Learned estimates of DFT results for real and hypothetical materials.

We ran ML-DFT-r2SCAN on Y3Zr on amorphous ZrO2 with 7 O/nm² between them (remark: a learned potential made the glass; this method failed a lab check) and found that its effective work function is 3.51 eV.